{"compound": "amorphous Sn4As36Te11Se49 (at.%)", "method": "ML-r²SCAN+rVV10", "remark": "a learned potential made the glass", "density [g/cc]": 4.7}